melt-quenched amorphous Ta25Si2.7Al1.8O70.5
functional: ML-r2SCAN with HSE06's shift
remark: a learned potential made the glass; this method failed a lab check
predicted E_Tauc: 4.76 eV

BNbO4 in Pbcn, vacancy-mediated B self-diffusion, ion charge: 3, path: the easiest
functional: ML-r2SCAN on a learned potential's paths
diffusion barrier: 2.25 eV

Nb3B2(100) [P4/mbm]/RuSi(110) [P213] junction
functional: ML-r2SCAN+rVV10
remark: this method failed a lab check
work of separation: 4.55 J/m^2

Bi2SbTe5 in P4/mmm
functional: ML-r2SCAN+rVV10
predicted electronic band gap: 0.00 eV

TlNaS in Pnma, (100) surface
functional: ML-DFT (r2SCAN)
VBM depth below vacuum: 4.09 eV

YFeOs in P4122, (001) surface
functional: ML-DFT (r2SCAN)
vacuum work function: 3.24 eV

Ir3Si3Ge4 in Im-3m, (211) surface
functional: ML-DFT (r2SCAN)
vacuum work function: 4.67 eV

Mg3Ge8 in C2/m
functional: ML-DFT (r2SCAN)
E_f: 0.02 eV per atom